These calculated values have been blurred a little, so none is exact

wurtzite GaN [P63mc], Ca on Ga's site next to In on Ga's site
functional: approximate HSE06
E_bind (energy cost of separating the pair) for Ca_Ga^0 + In_Ga^0 → (Ca_Ga–In_Ga)^0: 0.15 eV